* I41/amd Sn(101) on Cm ScAl3N4(010) [wurtzite (11-20)]: ML-r2SCAN+rVV10 (remark: this method failed a lab check) work of separation 1.07 J/m²
* MgI₂(0001) on a TbN(100) substrate: ML-r2SCAN+rVV10 (remark: this method failed a lab check) work of separation 0.30 J/m²
* PbSb₂O₆(112̄0) on a DyH₂(111) substrate: ML-r2SCAN+rVV10 (remark: this method failed a lab check) work of separation 2.98 J/m²
* LaZn(110) on a Bi₂Se₃(0001) substrate: ML-r2SCAN+rVV10 (remark: this method failed a lab check) work of separation 1.93 J/m²